compound  theory  remark  ideal work of separation [J m-2]
KCl(100) (Fm-3m) deposited on VN(100) (Fm-3m)  ML-r2SCAN+rVV10  this method failed a lab check  0.44